Estimated by a model fitted to DFT

{"compound": "zircon-type ZrSiO4", "system": "S_O-C_Si", "method": "surrogate HSE", "binding energy (positive if they attract) (C_Si(0) + S_O(0) → C_Si–S_O(0)) [eV]": 1.24}